Approximate values: calculated results with some random noise added.

In the approximate r2SCAN description of interstitial lanthanum (La_i) diffusion in monoclinic zirconium(IV) oxide (triply positive), the upper bound on the migration barrier (in all three dimensions) is about 2.38 eV.
The approximate r2SCAN number for the upper bound on the migration barrier (in all three dimensions) of diffusion of titanium-site tungsten via titanium vacancies in anatase titanium(IV) oxide (doubly negative) is 3.80 eV.
Approximate r2SCAN | interstitial fluorine (F_i) diffusion in wurtzite beryllium monoxide (singly negative) | upper bound on the migration barrier (in all three dimensions) | 1.38 eV
Modelling diffusion of hafnium-site tungsten via hafnium vacancies in polar orthorhombic hafnium(IV) oxide (doubly negative) with approximate r2SCAN, one finds that the upper bound on the migration barrier (in all three dimensions) is 4.60 eV.
Approximate r2SCAN predicts the upper bound on the migration barrier (in all three dimensions) for diffusion of hafnium-site silicon via hafnium vacancies in monoclinic hafnium(IV) oxide (net charge -4) to be about 4.73 eV.
[approximate r2SCAN] The upper bound on the migration barrier (in all three dimensions) for N migration by the interstitial mechanism in HfO2 (P21/c, monoclinic, charge -3) (remark: The r2SCAN search in 96 sites also met a path whose top is at only about 1.3 eV) is about 3.17 eV.
Within the approximate r2SCAN approximation, the upper bound on the migration barrier (in all three dimensions) for Cu migration by the interstitial mechanism in Y3Al5O12 (Ia-3d, garnet, charge +2, unpaired electrons: 1) takes the value about 0.65 eV.
The approximate r2SCAN result for the upper bound on the migration barrier (in all three dimensions) of interstitial germanium (Ge_i) diffusion in magnesium monoxide (net charge 0) is 0.6 eV.
Question: For interstitial carbon (C_i) diffusion in bulk 2H-tungsten(IV) sulfide (net charge 0), what is the upper bound on the migration barrier (in all three dimensions) in approximate r2SCAN? Answer: about 3.11 eV.
